Crystal; Symmetry; System; Functional; Remark; Result
amorphous SiO2 covered by Fe3Os; -; -; ML-r2SCAN; a learned potential made the glass; unrelaxed interfacial separation energy per unit area 1.32 J m-2
amorphous ZrO2 covered by Ti3In; -; -; ML-r2SCAN; a learned potential made the glass; unrelaxed interfacial separation energy per unit area 3.35 J m-2
Co2Cu13; P-1; (1-12) surface; ML-r2SCAN; -; E_vac − E_F 4.81 eV
O3Mo4Zn2; P-3m1; (0001) surface; ML-BEEF-vdW, on RPBE's structures; -; BEEF-vdW adsorption energy of CO -0.48 eV
triclinic Cu3Mn2O8; P-1, triclinic; -; ML-r2SCAN+U; -; modulus of rigidity 37.7 GPa
LaAlxSc1−xO3 (x = 0.75)/LaAlxGa1−xO3 (x = 0.5) interface, strained to AgSbO3 (001); -; -; an ML model of a dielectric-dependent hybrid+SOC; this method failed a lab check; valence-band edge of LaAl0.75Sc0.25O3 above that of LaAl0.5Ga0.5O3 -0.03 eV
a-PtSiAsSbSe (atomic ratio Pt:Si:As:Sb:Se = 39:16:9:30:6); -; -; ML-r2SCAN+D3; a learned potential made the glass; predicted band gap E_g excluding band-tail states 1.94 eV
hexagonal Lu2Sc24Ge3Se23; P63/mmc, hexagonal; -; ML-r2SCAN; -; enthalpy of formation -1.76 eV/atom
Fm-3m Cs2PtCl6(110) on Fd-3m Si(111); -; -; ML-r2SCAN+rVV10 with HSE06 band edges; -; valence-band edge of Cs2PtCl6 above that of Si -1.60 eV
orthorhombic Tl2SnBr4; Cmmm, orthorhombic; -; ML-r2SCAN+rVV10; -; bulk modulus B_0 16.8 GPa
monoclinic La4HgS7; Cm, monoclinic; -; ML-r2SCAN; without LO-TO splitting; highest optical phonon frequency at Γ 320 cm-1
amorphous ZrO2 covered by crystalline CrN; -; -; ML-r2SCAN; a learned potential made the glass; unrelaxed interfacial separation energy per unit area 2.17 J m-2